These calculated values have been blurred a little, so none is exact.

In this work, the lowest energy found relative to the nearest pair (charge -1, 4.76 Å apart) for Nb(Sn)-Zn(Sn) in rutile tin dioxide at the approximate r²SCAN level is about 0.89 eV.
The short answer is that the approximate r²SCAN lowest energy found relative to the nearest pair (charge -1, 3.73 Å apart) for Ca(Hf)-F(O) in monoclinic hafnium oxide (P2_1/c) is 0.46 eV.
When the In0.5Ga0.5As0.75P0.25/InP0.9375As0.0625 heterojunction (substrate: InP(110)) is treated with approximate HSE06 + SOC, the electron barrier from the first layer into the second is about 0.22 eV.
Applied to Pm-3m SrTl(100) on Pnnm In4Te3(100) (remark: this method failed a lab check: a barrier's change between two metals on one substrate), approximate r2SCAN+rVV10 with HSE06 band edges gives the electron barrier as about -0.07 eV.
